Approximate values from a learned model for materials that may not exist

With ML-r2SCAN+rVV10, we obtain for a-Ge24Sb31P22Se23 (at.%) (remark: a learned potential made the glass) a Young's modulus (Y) of 34.8 GPa.

Calculations on a-In14Sb3Te77S6 (at.%) with ML-r2SCAN+rVV10 (remark: a learned potential made the glass) yield a Young's modulus (Y) of 21.6 GPa.